Rough figures, taken from calculations and perturbed at random.

The entry for a defect pair of nitrogen incorporated on the oxygen sublattice and the hydrogen interstitial in bixbyite In2O3 (Ia-3) records the approximate DFT-r2SCAN metastable E(2+/+) - E_VBM as 0.22 eV.
According to approximate DFT-HSE06, the metastable E(-/2-) - E_VBM for a defect pair of beryllium incorporated on the aluminum sublattice and the hydrogen interstitial in aluminum arsenide (AlAs) (remark: Be_Al–H_i(-2) is lower with its parts further apart) equals about 1.00 eV.
For the metastable E(2+/+) - E_VBM of a defect pair of a missing oxygen atom and a missing silicon atom in low quartz (SiO2) (remark: a lower state of v_O–v_Si(+2) may be missing; v_O–v_Si(+2) may not be converged), approximate DFT-r2SCAN yields about 1.39 eV.
Evaluating the metastable E(+/0) - E_VBM for a defect pair of oxygen incorporated on the arsenic sublattice and oxygen incorporated on the arsenic sublattice in aluminum arsenide (AlAs) (remark: the host may rearrange around O_As–O_As(0)) with approximate DFT-HSE06 gives 0.5 eV.
Approximate DFT-HSE06 metastable E(3+/2+) - E_VBM for C on O's site next to Cl on O's site in monoclinic ZrO2 (P21/c) (remark: a level of C_O–Cl_O may be missing): about 3.26 eV.
Approximate DFT-HSE06 | a defect pair of fluorine incorporated on the oxygen sublattice and nitrogen incorporated on the oxygen sublattice in baddeleyite (ZrO2) | metastable E(3+/2+) - E_VBM | about 1.73 eV
Turning to a defect pair of nitrogen incorporated on the oxygen sublattice and zirconium incorporated on the indium sublattice in c-In2O3, the approximate DFT-r2SCAN metastable E(2+/+) - E_VBM amounts to 0.77 eV.
According to approximate DFT-r2SCAN, the metastable E(+/0) - E_VBM for a defect pair of nitrogen incorporated on the oxygen sublattice and sulfur incorporated on the oxygen sublattice in beta-Ga2O3 (C2/m) equals 2.6 eV.
The metastable E(-/2-) - E_VBM for In on Hf's site next to interstitial H in monoclinic HfO2 (P21/c), according to approximate DFT-HSE06, is 3.41 eV.
The metastable E(2+/+) - E_VBM obtained with approximate DFT-HSE06 for a defect pair of sulfur incorporated on the nitrogen sublattice and the hydrogen interstitial in gallium nitride (GaN) is about 2.87 eV.
Based on approximate DFT-HSE06, the metastable E(0/-) - E_VBM for interstitial Cu in monoclinic HfO2 (P21/c) is estimated at about 4.45 eV.
System: a defect pair of lanthanum incorporated on the zirconium sublattice and strontium incorporated on the hafnium sublattice in hafnium zirconium oxide (HfZrO4) (Pc, ordered alloy); functional: approximate DFT-HSE06; metastable E(2-/3-) - E_VBM: about 1.33 eV.
Going by approximate DFT-HSE06, the metastable E(2+/+) - E_VBM for a defect pair of carbon incorporated on the oxygen sublattice and lithium incorporated on the gallium sublattice in β-Ga2O3 (C2/m) should be 3.72 eV.
We consider In on Hf's site next to S on O's site in monoclinic HfO2 (P21/c) (remark: a level of In_Hf–S_O may be missing), for which the approximate DFT-HSE06 metastable E(4+/3+) - E_VBM is about 0.28 eV.
With the approximate DFT-HSE06 functional, the metastable E(2-/3-) - E_VBM for a missing hafnium atom in polar orthorhombic HfO2 (Pca21) (remark: v_Hf can rearrange into a lower defect) works out to about 2.1 eV.
